Neural-network predictions (not calculations):

We ran ML-r²SCAN+U on Co2HfSnO6 (space group R3) and found that its bulk modulus is 189 GPa.

When Os₃AuFe₂ (space group R3̄m) is calculated with ML-r²SCAN, quasi-harmonic to first order, the mean linear thermal expansion at 300 K by r2SCAN is 8 10⁻⁶/K.